Machine-learning estimates, not calculations

estimated r2SCAN+rVV10 predicts that the zircon GdVO4(100)/cubic PbTe(110) interface has a work of separation W_sep of 0.64 J/m2. estimated r2SCAN+rVV10 predicts that the hexagonal close-packed Lu(10-11)/hexagonal Sc2O2S(0001) interface (remark: this method failed a lab check: work of separation) has a work of separation W_sep of 2.22 J/m2. estimated r2SCAN+rVV10 gives the tetragonal TiAl3(001)/cubic HfB12(111) interface a work of separation W_sep of 5.56 J/m2. estimated r2SCAN+rVV10 gives Fm-3m Ni(110) on Fm-3m Au(111) a work of separation W_sep of 3.24 J/m2. estimated r2SCAN+rVV10 gives the cubic InSb(110)/rhombohedral NaHoS2(10-14) interface a work of separation W_sep of 0.4 J/m2. estimated r2SCAN+rVV10 gives the CoAl(110)–Sn-terminated 211 MAX-type Zr2SnC(0001) interface (remark: this method has passed no lab check, and failed one on pairs that react) a work of separation W_sep of 2.88 J/m2. estimated r2SCAN+rVV10 predicts that I-42d AgGaS2(101) on I4/mmm SnF4(001) has a work of separation W_sep of 0.24 J/m2. estimated r2SCAN+rVV10 gives the cubic LaRh2(100)/rhombohedral Ni3Se2(11-20) interface a work of separation W_sep of 2.88 J/m2. estimated r2SCAN+rVV10 gives P63/mmc Hf3Al3C5(0001) on C2/m MgV2O6(001) (remark: this method failed a lab check: work of separation) a work of separation W_sep of 2.79 J/m2. estimated r2SCAN+rVV10 gives the orthorhombic Ba2In2O5(100)/defect chalcopyrite ZnAl2Te4(100) interface a work of separation W_sep of 1.83 J/m2. estimated r2SCAN+rVV10 gives Be(0001) on W2C(111) (ζ-Fe2N structure) (remark: this method has passed no lab check, and failed one on pairs that react) a work of separation W_sep of 3.17 J/m2. estimated r2SCAN+rVV10 predicts that the cubic AlAs(100)/cubic CsPbBr3(100) interface has a work of separation W_sep of 1.01 J/m2. estimated r2SCAN+rVV10 gives P-3m1 Ge2As2Te5(0001) on P-3m1 SnS2(0001) a work of separation W_sep of 0.25 J/m2. estimated r2SCAN+rVV10 gives the orthorhombic Pd7Se4(010)/tetragonal CuAlSe2(101) interface (remark: this method failed a lab check: work of separation) a work of separation W_sep of 1.05 J/m2. estimated r2SCAN+rVV10 gives the hexagonal CrSb(10-10)/trigonal Co2AlSi2(0001) interface a work of separation W_sep of 2.03 J/m2. estimated r2SCAN+rVV10 gives the cubic CoGa(110)/tetragonal AuI(001) interface (remark: this method failed a lab check: work of separation) a work of separation W_sep of 0.35 J/m2. estimated r2SCAN+rVV10 gives the tetragonal TiAl(110)/cubic Co2MnSi(110) interface a work of separation W_sep of 3.85 J/m2. estimated r2SCAN+rVV10 gives the hexagonal ZnO(10-10)/rhombohedral MgPdF6(0001) interface a work of separation W_sep of 1.06 J/m2. estimated r2SCAN+rVV10 predicts that the MgCu2-type ScNi2(110)/cubic ScPd3(110) interface has a work of separation W_sep of 4.33 J/m2. estimated r2SCAN+rVV10 gives the hexagonal Ti2AlC(0001)/CsCl-type ErMg(100) interface a work of separation W_sep of 2.91 J/m2. estimated r2SCAN+rVV10 predicts that Fm-3m Al(111) on P4/nmm LaSF(001) (remark: this method failed a lab check: work of separation) has a work of separation W_sep of 0.73 J/m2. estimated r2SCAN+rVV10 gives Pmmn Cu3Al(100) on Pm-3m BaNbO3(111) a work of separation W_sep of 2.57 J/m2. estimated r2SCAN+rVV10 predicts that the tetragonal TiAlN2(110) [rock salt (100)]/rhombohedral SrCN2(01-12) interface (remark: this method failed a lab check: work of separation) has a work of separation W_sep of 1.03 J/m2. estimated r2SCAN+rVV10 gives Pm-3m HoTl(100) on F-43m GaAs(100) (remark: this method failed a lab check: work of separation) a work of separation W_sep of 2.97 J/m2.